Estimated by a model fitted to DFT

## P-3m1 Ti2O(10-10) on Pm-3m Sc3InN(110)
ML-predicted r2SCAN+rVV10 results
work of separation: 2.82 J/m²

## ZrC (100) grown on ZrTe2 (0001)
ML-predicted r2SCAN+rVV10 results
work of separation: 0.68 J/m²